Machine-learning estimates, not calculations

formula; theory; work of separation [J/m²]
P6_3/mmc InGaO3(0001)/Pbcn MgNb2O6(100); ML-predicted r2SCAN+rVV10; 0.93